To the reader: each result here is what a machine-learned model estimates the named functional would give, not a calculation or measurement. Some random noise has been added.

The estimated r²SCAN relaxed adhesion energy (work per area to split the interface, minimized over which surface keeps the impurity) for Ru(0001) bonded to MoO$_2$(-101) with an amount of Al equivalent to 1/2 ML in between (remark: not checked against measurements) is 1.5 J/m^2.
For the interfacial work of separation (both surfaces relaxed, impurity retained by the one that binds it more strongly) for the interface between Nb(110) and B-terminated Ta$_2$B(001) containing a sheet density of 1.2e15 Ti atoms per cm² (remark: this method has passed no lab check, and failed one on pairs that react), the estimated r2SCAN+rVV10 value is 4.3 J/m^2.
Within the estimated r²SCAN approximation, the impurity-modified work of separation for Pb(001) in contact with Ti-terminated Ti$_2$AlC(0001) across an interface containing 3.1 atoms of B per square nanometre (remark: not checked against measurements) takes the value 1.9 J/m^2.
As for a layer of Cu(111) on a substrate of MoO$_2$(-101) with an amount of Zr equivalent to 0.27 ML sandwiched between them (remark: not checked against measurements), the relaxed adhesion energy (work per area to split the interface, minimized over which surface keeps the impurity) with estimated r²SCAN comes out at 1.3 J/m^2.
For a system consisting of the Y(0001)/tetragonal zirconia-structured ZrO$_2$(001) boundary decorated with 10.6 atoms/nm² of C (remark: not checked against measurements), the estimated r²SCAN relaxed separation work is 1.14 J/m^2.
Our estimated r²SCAN estimate of the relaxed separation work (lower of the values for leaving the impurity on the film or on the substrate) for the Zn(0001)/rutile-structured TiO$_2$(110) interface after the addition of 3.9 Si atoms per square nanometre (remark: not checked against measurements) is 0.9 J/m^2.
At the estimated r²SCAN level, the relaxed work of separation (impurity left on the energetically preferred surface) for the Na(110)/BaO(001) boundary decorated with F at a dose of 5.7e14 cm^-2 (remark: not checked against measurements) is about 0.6 J/m^2.
The predicted work of separation after relaxation for the In(101)/rock salt-structured TaN(110) stack with C at 13.8 atoms per nm² between the layers (remark: this method has passed no lab check, and failed one on pairs that react), using estimated r2SCAN+rVV10, is 1.2 J/m^2.
Going by estimated r²SCAN, the work of separation (relaxed, with the impurity staying on whichever surface gives the lower energy) for Cr(110) on α-cristobalite-structured SiO$_2$(101) with N at 1/3 monolayer coverage trapped beneath the film (remark: not checked against measurements) should be 0.1 J/m^2.
